In what follows, the ML-estimated highest zone-center phonon frequency of Bi2Te2.9S0.1 [R-3m] is taken as 155 cm⁻¹.
In what follows, the ML-estimated highest zone-center phonon frequency of RbNb2AlO7 is taken as 988 cm⁻¹.
In what follows, the ML-estimated highest zone-center phonon frequency of Na$_{3}$SmS$_{3}$ is taken as 291 cm⁻¹.
In what follows, the ML-estimated highest zone-center phonon frequency of FH$_{4}$BrO$_{4}$ is taken as 2933 cm⁻¹.
In what follows, the ML-estimated highest zone-center phonon frequency of DySi₃Ru is taken as 441 cm⁻¹.
In what follows, the ML-estimated highest zone-center phonon frequency of TlFeCl$_{4}$ [C2/c] is taken as 310 cm⁻¹.
In what follows, the ML-estimated highest zone-center phonon frequency of Na$_{2}$Se$_{5}$ is taken as 249 cm⁻¹.
In what follows, the ML-estimated highest zone-center phonon frequency of CsMo3Se3 is taken as 261 cm⁻¹.